Estimates for ideal, clean interfaces

ML-r2SCAN+rVV10 run on cubic LaZn(100) covered by hexagonal Zr(10-11) finished: ideal work of separation (W_sep) = 2.77 J m-2
ML-r2SCAN+rVV10 run on tetragonal La2Pd2O5(110) covered by cubic TaIr3(111) (remark: this method failed a lab check: work of separation) finished: ideal work of separation (W_sep) = 2.1 J m-2
ML-r2SCAN+rVV10 run on antiperovskite K3OI(100) covered by cubic HfW2(110) (remark: this method failed a lab check: work of separation) finished: ideal work of separation (W_sep) = 2.39 J m-2
ML-r2SCAN+rVV10 run on orthorhombic antiperovskite Ba3GeO(010) covered by cubic TbHg(100) (remark: this method failed a lab check: work of separation) finished: ideal work of separation (W_sep) = 1.43 J m-2
ML-r2SCAN+rVV10 run on P-1 Ca2V2O7(101) on R-3m AgScO2(01-12) finished: ideal work of separation (W_sep) = 0.71 J m-2
ML-r2SCAN+rVV10 run on tetragonal TiGa3(101) covered by marcasite-type CuSe2(010) finished: ideal work of separation (W_sep) = 1.96 J m-2
ML-r2SCAN+rVV10 run on orthorhombic CaCl2(110) covered by hexagonal Zr5Al3C(10-11) (remark: this method failed a lab check: work of separation) finished: ideal work of separation (W_sep) = 0.84 J m-2
ML-r2SCAN+rVV10 run on tetragonal InGaSb2(112) [zincblende (110)] covered by cubic ZrRu(110) (remark: this method failed a lab check: work of separation) finished: ideal work of separation (W_sep) = 2.13 J m-2
ML-r2SCAN+rVV10 run on orthorhombic Ca3GeO(121) covered by rhombohedral LaAlO3(10-14) finished: ideal work of separation (W_sep) = 1.09 J m-2
ML-r2SCAN+rVV10 run on hexagonal Al5C3N(0001) covered by rhombohedral AgScO2(0001) finished: ideal work of separation (W_sep) = 1.62 J m-2
ML-r2SCAN+rVV10 run on Pnnm Pd2B(101) on Fddd Ag2SO4(001) (remark: this method failed a lab check: work of separation) finished: ideal work of separation (W_sep) = 1.19 J m-2
ML-r2SCAN+rVV10 run on tetragonal CuInS2(110) covered by fcc Ag(100) (remark: this method failed a lab check: work of separation) finished: ideal work of separation (W_sep) = 1.11 J m-2